{"formula": "GaNb₃", "sg": "Cmcm", "xc": "ML-r2SCAN meta-GGA", "plasma frequency [eV]": 3.45}
{"formula": "CaZnIn3SiNi", "sg": "I4/mmm", "xc": "ML-r2SCAN meta-GGA", "plasma frequency [eV]": 4.55}
{"formula": "Ni₃ScTi₁₄W₇Zn₇", "sg": "P4/mmm", "xc": "ML-r2SCAN meta-GGA", "plasma frequency [eV]": 2.72}
{"formula": "Sc₂TaZn", "sg": "Amm2", "xc": "ML-r2SCAN meta-GGA", "plasma frequency [eV]": 2.94}